Estimates from a network trained on simulations (not simulated directly).

LuF3 (#147), at 300 K / ML-r2SCAN meta-GGA / kL (no isotope scattering) 2.77 W m⁻¹ K⁻¹
BaZn2N2 (P-3m1) / ML-r2SCAN meta-GGA / κL (avg., isotopically pure, 300 K, r2SCAN-BTE) 4.7 W m⁻¹ K⁻¹
ScLaO2Te (#107), temperature: 300 / ML-r2SCAN meta-GGA / κL (avg., isotopically pure, 300 K, r2SCAN-BTE) 5.6 W m⁻¹ K⁻¹
cubic perovskite MnTlF3, at 300 K / ML-r2SCAN meta-GGA / kL (no isotope scattering) 1.53 W m⁻¹ K⁻¹
NaMgSb (Pnma), temperature: 300 / ML-r2SCAN meta-GGA / κL (avg., isotopically pure, 300 K, r2SCAN-BTE) 2.13 W m⁻¹ K⁻¹
RbInSb4 (C2), at 300 K / ML-r2SCAN+rVV10 / kL (no isotope scattering) 0.91 W m⁻¹ K⁻¹
Zn15Na4K2Sb12 (#95) / ML-r2SCAN meta-GGA / κL (avg., isotopically pure, 300 K, r2SCAN-BTE) 0.77 W m⁻¹ K⁻¹
AlBa3Se4Cl (#62), at 300 K / ML-r2SCAN+rVV10 / kL (no isotope scattering) 0.68 W m⁻¹ K⁻¹
In4KP3TeS (#22), temperature: 300 / ML-r2SCAN+rVV10 / κL (avg., isotopically pure, 300 K, r2SCAN-BTE) 1.99 W m⁻¹ K⁻¹
TiBiSbO6 (#163), at 300 K / ML-r2SCAN meta-GGA / kL (no isotope scattering) 2.78 W m⁻¹ K⁻¹
Sn3BaS4 (#6), at 300 K / ML-r2SCAN meta-GGA / kL (no isotope scattering) 1.16 W m⁻¹ K⁻¹
Y4Se5S (C2/m), at 300 K / ML-r2SCAN meta-GGA / kL (no isotope scattering) 2.75 W m⁻¹ K⁻¹
V3RbO8 (#11) / ML-r2SCAN meta-GGA / κL (avg., isotopically pure, 300 K, r2SCAN-BTE) 1.71 W m⁻¹ K⁻¹
LuBe9GaB6O21 (P-4m2), at 300 K / ML-r2SCAN meta-GGA / kL (no isotope scattering) 22.6 W m⁻¹ K⁻¹
ZnCu2SiTe2Se2 (#1), temperature: 300 / ML-r2SCAN meta-GGA / κL (avg., isotopically pure, 300 K, r2SCAN-BTE) 5.9 W m⁻¹ K⁻¹
YZr2Co2NiSb3 (P3m1) / ML-r2SCAN meta-GGA / κL (avg., isotopically pure, 300 K, r2SCAN-BTE) 11.1 W m⁻¹ K⁻¹
BiNa2SbS4 (#2), at 300 K / ML-r2SCAN+rVV10 / kL (no isotope scattering) 1.17 W m⁻¹ K⁻¹
NiAs2O4 (#36), at 300 K / ML-r2SCAN+U / kL (no isotope scattering) 4.0 W m⁻¹ K⁻¹
Ag2AlBS4 (I-4), at 300 K / ML-r2SCAN meta-GGA / kL (no isotope scattering) 1.15 W m⁻¹ K⁻¹
La5Se2O12 (#1), at 300 K / ML-r2SCAN+U / kL (no isotope scattering) 2.24 W m⁻¹ K⁻¹
Cd3MgSe4 (#215), at 300 K / ML-r2SCAN+rVV10 / kL (no isotope scattering) 4.8 W m⁻¹ K⁻¹
NaNiF3 (Cmcm), at 300 K / ML-r2SCAN+U / kL (no isotope scattering) 4.1 W m⁻¹ K⁻¹
NdAlH6 (R-3m), at 300 K / ML-r2SCAN meta-GGA / kL (no isotope scattering) 9.8 W m⁻¹ K⁻¹
Mg5Se3S2 (#12), at 300 K / ML-r2SCAN meta-GGA / kL (no isotope scattering) 4.6 W m⁻¹ K⁻¹